Machine-learning estimates, not calculations

Calculations on Cl on O's site next to Ge on Al's site in α-Al2O3 with ML-estimated HSE06 yield a E_B (neutral) of 3.87 eV. With ML-HSE06, we obtain for the H interstitial and one Li atom in an interstitial position on neighbouring sites in monoclinic HfO2 a binding energy (positive if they attract) (H_i(+1) + Li_i(+1) → H_i–Li_i(+2)) of -0.09 eV. Calculations on gallium at a silicon site beside beryllium on the silicon site in alpha-quartz SiO2 [P3221] with ML-predicted HSE06 yield a fixed-charge binding energy (q = -1) of 0.93 eV. Calculations on Be on Si's site next to interstitial C in silicon with ML-estimated HSE06 yield a binding energy (positive if they attract) (Be_Si(-2) + C_i(+1) + h⁺ → Be_Si–C_i(0)) of 2.46 eV. Calculations on Ba on C's site next to Si on C's site in 4H-SiC [P63mc] with ML-predicted HSE06 yield a binding energy associated with Ba_C(0) + Si_C(0) → Ba_C–Si_C(0) of 0.84 eV. Calculations on Ta replacing a Hf atom paired with a K atom at an interstitial site in Hf0.5Zr0.5O2 in hafnia's polar orthorhombic form, with Hf and Zr in alternate (001) planes with ML-estimated HSE06 yield a binding energy of the -2 complex of 1.04 eV. Calculations on substitutional silver on the zirconium sublattice next to a V_O vacancy in monoclinic ZrO2 [P21/c] with surrogate HSE06 yield a Fermi-level-dependent binding energy at the host's own trapped hole's level of 0.72 eV. With estimated HSE06, we obtain for the nearest-neighbour pair of Be at an interstitial site and a single Ge vacancy in germanium a binding energy evaluated at the valence band's top of 1.82 eV. With ML-predicted HSE06, we obtain for Nb on Ga's site next to O on N's site in wurtzite GaN a defect-pair binding energy for Nb_Ga(0) + O_N(+1) → Nb_Ga–O_N(+1) of 0.29 eV. With ML-HSE06, we obtain for the 1NN complex of C at a site normally held by Ga with substitutional W on the Ga site in cubic GaAs a E_B (neutral) of 0.69 eV. With ML-HSE06, we obtain for W on Ga's site next to interstitial H in In0.5Ga0.5As, with In and Ga in alternate (001) planes (the real alloy is mostly random) a binding energy (positive if they attract) (between neutral defects) of 0.16 eV.